Surrogate-model predictions for materials that may not exist (not first-principles results):

ML-r2SCAN gives the (110) surface of Ba3InO (Pm-3m) a surface energy per unit area of 0.47 J/m². ML-r2SCAN+rVV10 gives Pb(001)/C-terminated Ti3AlC(001) (remark: this method failed a lab check) a work of interfacial separation per unit area of 1.43 J/m². ML-r2SCAN gives the (20-21) facet of Mg-V-Mo compound MgV2Mo6 (#162) a work function Φ of 3.96 eV. an ML model of a dielectric-dependent hybrid + SOC gives the interface of NaSbO3 with NaTaxSb1−xO3 (x = 0.5) (substrate: PbSnO3(001)) (remark: this method failed a lab check) a ΔEc (NaTa0.5Sb0.5O3 relative to NaSbO3) of 1.89 eV. ML-r2SCAN+rVV10 with HSE06 band edges predicts that single-layer SnS2/TaSe2 (remark: this method failed a lab check) has an electron injection barrier of 0.65 eV. ML-r2SCAN+rVV10, without spin-orbit coupling, averaged at 300 K, over all directions predicts that Sr4Se3S (R-3m) has a mean hole effective mass mh* of 0.84 m_0. ML-r2SCAN gives YMgZn3 (Cmcm) a Drude plasma energy ħΩ_p of 4.83 eV. ML-HSE06 predicts that strontium tin nitride (Sr2SnN2) (#123) has an estimated band gap of 0.00 eV.